Surrogate-model predictions

* 2H-MoS2, vacancy on the Mo sublattice complexed with an Y dopant on a Mo site: ML-estimated HSE06 (remark: shallow levels aren't counted) transition level above valence band (0/-1) 0.06 eV